compound, method, remark, valence band lineup (PbHfO3 measured from LaAl0.75Y0.25O3) [eV]
PbHfO3–LaY0.25Al0.75O3 heterointerface (substrate: KTaO3(001)), an ML model of a dielectric-dependent hybrid + spin-orbit coupling, this method failed a lab check, 0.71